Estimated by a model fitted to DFT

baddeleyite (ZrO2), Be-for-Zr substitution adjacent to a Mn-for-Zr substitution | ML-DFT-HSE06 (remark: shallow levels aren't counted) | (+/0) CTL above the VBM: 1.09 eV
β-Ga2O3 in C2/m, No. 12, Zr-for-Ga substitution adjacent to interstitial Li | estimated DFT-HSE06 | binding energy (energy cost of separating the pair) for Zr_Ga^{•} + Li_i^{•} ⇌ (Zr_Ga-Li_i)^{••}: -0.39 eV
3C-SiC, migration of the Ni interstitial, q = +2 | ML-estimated DFT-r2SCAN | migration barrier: 2.74 eV
rutile TiO2, In-for-Ti substitution adjacent to an O-on-Ti antisite defect | estimated DFT-HSE06 (remark: shallow levels aren't counted) | (2+/+) CTL above the VBM: 0.32 eV
2H-WS2 in P63/mmc, Mg on W's site next to Sc on W's site | ML-estimated DFT-HSE06 (remark: shallow levels aren't counted) | (-/2-) CTL above the VBM: 0.71 eV
ordered Hf0.5Zr0.5O2 in Pc, No. 7, Ta-for-Hf substitution adjacent to a Zn-for-Zr substitution, ordered alloy | ML-predicted DFT-HSE06 (remark: shallow levels aren't counted) | (+/0) CTL above the VBM: 0.94 eV
diamond cubic Si in Fd-3m, No. 227, substitutional N adjacent to interstitial K | ML-predicted DFT-HSE06 | binding energy (energy cost of separating the pair) for N_Si′ + K_i^{•} ⇌ (N_Si-K_i)^{×}: 1.21 eV
monoclinic HfO2, P-for-Hf substitution adjacent to interstitial N | ML-predicted DFT-HSE06 (remark: shallow levels aren't counted) | (4+/3+) CTL above the VBM: 1.3 eV
fluorite CaF2, interstitial vanadium adjacent to interstitial vanadium | ML-estimated DFT-HSE06 (remark: shallow levels aren't counted) | (+/0) CTL above the VBM: 7.45 eV
θ-Al2O3, Mg-for-Al substitution adjacent to a Na-for-Al substitution | ML-predicted DFT-HSE06 | binding energy (energy cost of separating the pair) for Mg_Al^{×} + Na_Al^{•} ⇌ (Mg_Al-Na_Al)^{•}: 0.86 eV
rutile GeO2, migration of the Be interstitial, q = +2 | ML-predicted DFT-r2SCAN | migration barrier: 0.63 eV
ZrSiO4 in I4_1/amd, No. 141, Ba-for-Si substitution adjacent to a Ga-for-Si substitution | ML-predicted DFT-HSE06 (remark: shallow levels aren't counted) | (2-/3-) CTL below the CBM: 3.38 eV